# Machine-learning estimates for known or invented materials (not simulated directly)

When LaYAgGe6Rh [Cmcm] is calculated with ML-r2SCAN meta-GGA, the Drude plasma energy ħΩ_p is 3.7 eV.